Properties predicted by machine learning (not first-principles results).

Formula; Space group; System; Theory; Remark; Result
Sc3Zr3MnAs2; P-62m; (11-20) surface; an ML model of the study of adsorption in HSE06 (starting from r2SCAN's structures); -; HSE06 adsorption energy of OH -2.70 eV
amorphous SiO2/HfO2 with an oxide layer of 50% W and 50% Sm; -; -; ML-r2SCAN meta-GGA; "a learned potential made the glass; this method failed a lab check; the HfO2 is largely crystalline"; shift in threshold voltage -0.287 V
Cd1 Se4 Y2; Fd-3m, #227; -; ML-r2SCAN+rVV10; without LO-TO splitting; highest Γ-point phonon frequency 236 1/cm
Se3 Sr1; P-421m, #113; -; ML-r2SCAN meta-GGA; without LO-TO splitting; highest Γ-point phonon frequency 250 1/cm
1L-ZrS2 in contact with ZrSiTe; -; -; ML-r2SCAN+rVV10 with HSE06 band edges; this method failed a lab check; n-type Schottky barrier 0.29 eV
1L-PbI2 in contact with ZrC (100); -; -; ML-r2SCAN+rVV10 with HSE06 band edges; this method failed a lab check; n-type Schottky barrier -0.33 eV
a-S49Se28Si23; -; -; an ML model of a learned potential; -; ρ_mass 2.30 g/cm^3
a-MgO-WO3-GeO2-Ga2O3 (molar ratio 68.7:16.4:12.3:2.6); -; -; ML-r2SCAN+rVV10; a learned potential made the glass; energy of formation -2.57 eV per atom
Ba1 Bi1 O3; P21/c, #14; C in an interstitial position (C_i), in the growth environment that most promotes this defect; ML-r2SCAN with HSE06 band edges; further charges may be stable; defect formation energy E^f for a mid-gap Fermi level 4.20 eV
1L-GaSe in contact with Cr (100); -; -; ML-r2SCAN+rVV10 with HSE06 band edges; this method failed a lab check; n-type Schottky barrier 1.64 eV
Be3 Cu2 Rh1; P4/mmm, #123; -; ML-r2SCAN meta-GGA; -; ρ(300 K) 7.1 uOhm cm
3C-SiC (100) contacted by CaAu5; -; -; ML-r2SCAN meta-GGA; -; specific interfacial energy 1.02 J m-2